Estimates from a network trained on simulations for real and hypothetical materials.

[ML-r²SCAN] NbPd3Zn2 (space group P6_3/mmc): absorption of a small sphere in water (700 to 1350 nm) = 4.80 μm²/μm³
[ML-r²SCAN] Al2GaP (space group Amm2): absorption of a small sphere in water (700 to 1350 nm) = 4.42 μm²/μm³
[ML-r²SCAN] Co2Ni9Ga (space group P4/mmm): absorption of a small sphere in water (700 to 1350 nm) = 3.27 μm²/μm³
[ML-r²SCAN] NbIr (space group Pm-3m): absorption of a small sphere in water (700 to 1350 nm) = 6.49 μm²/μm³
[ML-r2SCAN+rVV10] HgBi2Se3 (space group Cm): absorption of a small sphere in water (700 to 1350 nm) = 2.40 μm²/μm³
[ML-r2SCAN+rVV10] Zr3In2SnSb6 (space group P-3m1): absorption of a small sphere in water (700 to 1350 nm) = 4.52 μm²/μm³
[ML-r²SCAN] La16Fe3RuAu6 (space group Cmmm): absorption of a small sphere in water (700 to 1350 nm) = 5.10 μm²/μm³
[ML-r²SCAN] LaHgGa (space group P-6m2): absorption of a small sphere in water (700 to 1350 nm) = 5.02 μm²/μm³
[ML-r2SCAN+rVV10] Ra3Cd2Bi4 (space group C2/m): absorption of a small sphere in water (700 to 1350 nm) = 2.37 μm²/μm³
[ML-r²SCAN] Zr2NbAl (space group P-1): absorption of a small sphere in water (700 to 1350 nm) = 4.49 μm²/μm³
[ML-r²SCAN] Nb2Mo4Ta5 (space group Ibam): absorption of a small sphere in water (700 to 1350 nm) = 4.36 μm²/μm³
[ML-r²SCAN] CoPd4P5 (space group P4/mmm): absorption of a small sphere in water (700 to 1350 nm) = 5.33 μm²/μm³